A fitted model's guesses for materials that may not exist

ML-r2SCAN meta-GGA run on TaRh2Pd (P4/mmm, No. 123) (remark: probably metallic, and in good metals electrons carry most of the heat) finished: minimum lattice thermal conductivity = 1.09 W/(m K)
ML-r2SCAN+U run on MnCr2WO8 (P-1, No. 2) finished: minimum lattice thermal conductivity = 1.89 W/(m K)
ML-r2SCAN meta-GGA run on Cu2PdInO6 (P2_1/c, No. 14) finished: minimum lattice thermal conductivity = 1.40 W/(m K)
ML-r2SCAN meta-GGA run on La6Hf4Nb2B3 (P1, No. 1) (remark: probably metallic, and in good metals electrons carry most of the heat) finished: minimum lattice thermal conductivity = 0.491 W/(m K)
ML-r2SCAN meta-GGA run on SrCa2Pd6Pt6 (P-62m, No. 189) (remark: probably metallic, and in good metals electrons carry most of the heat) finished: minimum lattice thermal conductivity = 0.676 W/(m K)
ML-r2SCAN meta-GGA run on Ca2Ga2GeN (Immm, No. 71) (remark: probably metallic, and in good metals electrons carry most of the heat) finished: minimum lattice thermal conductivity = 0.89 W/(m K)
ML-r2SCAN meta-GGA run on ZrPd4Au4 (I4/mmm, No. 139) (remark: probably metallic, and in good metals electrons carry most of the heat) finished: minimum lattice thermal conductivity = 0.677 W/(m K)
ML-r2SCAN+rVV10 run on Pb2SnSe4 (Fd-3m) finished: minimum lattice thermal conductivity = 0.310 W/(m K)
ML-r2SCAN+U run on Gd3MoO7 (P2_12_12_1, No. 19) finished: minimum lattice thermal conductivity = 1.12 W/(m K)
ML-r2SCAN meta-GGA run on Y2RuPdZn (Imm2, No. 44) (remark: probably metallic, and in good metals electrons carry most of the heat) finished: minimum lattice thermal conductivity = 0.658 W/(m K)
ML-r2SCAN meta-GGA run on Sr2Ti7Zn7Pd3Rh7 (C2/m, No. 12) (remark: probably metallic, and in good metals electrons carry most of the heat) finished: minimum lattice thermal conductivity = 0.830 W/(m K)
ML-r2SCAN meta-GGA run on Ba4SnC2Tl (P-6m2, No. 187) (remark: probably metallic, and in good metals electrons carry most of the heat) finished: minimum lattice thermal conductivity = 0.295 W/(m K)
ML-r2SCAN meta-GGA run on Tc2FeSi (Pmn2_1, No. 31) (remark: probably metallic, and in good metals electrons carry most of the heat) finished: minimum lattice thermal conductivity = 1.35 W/(m K)
ML-r2SCAN meta-GGA run on BaAl2Si2 (I4/mmm) (remark: probably metallic, and in good metals electrons carry most of the heat) finished: minimum lattice thermal conductivity = 0.752 W/(m K)
ML-r2SCAN meta-GGA run on MgGe(CO3)2 (R-3, No. 148) finished: minimum lattice thermal conductivity = 1.71 W/(m K)
ML-r2SCAN meta-GGA run on TcPd5Sb (P4/mmm, No. 123) (remark: probably metallic, and in good metals electrons carry most of the heat) finished: minimum lattice thermal conductivity = 0.777 W/(m K)
ML-r2SCAN meta-GGA run on Ta6RuZn (Pm-3) (remark: probably metallic, and in good metals electrons carry most of the heat) finished: minimum lattice thermal conductivity = 0.83 W/(m K)
ML-r2SCAN meta-GGA run on Ca5YbSc6Rh2 (I-4) (remark: probably metallic, and in good metals electrons carry most of the heat) finished: minimum lattice thermal conductivity = 0.462 W/(m K)
ML-r2SCAN meta-GGA run on Zr4SbSeP2 (P-6m2, No. 187) (remark: probably metallic, and in good metals electrons carry most of the heat) finished: minimum lattice thermal conductivity = 0.93 W/(m K)
ML-r2SCAN+U run on Sr6NdMo3O14 (C2, No. 5) finished: minimum lattice thermal conductivity = 1.19 W/(m K)
ML-r2SCAN+rVV10 run on ZnSiTe3 (P-31m, No. 162) finished: minimum lattice thermal conductivity = 0.355 W/(m K)
ML-r2SCAN meta-GGA run on Tm5Ti11Si6 (Cmce, No. 64) (remark: probably metallic, and in good metals electrons carry most of the heat) finished: minimum lattice thermal conductivity = 0.93 W/(m K)
ML-r2SCAN meta-GGA run on Hf2NiPdPt2Al2 (P-4m2, No. 115) (remark: probably metallic, and in good metals electrons carry most of the heat) finished: minimum lattice thermal conductivity = 0.627 W/(m K)
ML-r2SCAN meta-GGA run on Co8GaGe (Cc) (remark: probably metallic, and in good metals electrons carry most of the heat) finished: minimum lattice thermal conductivity = 1.25 W/(m K)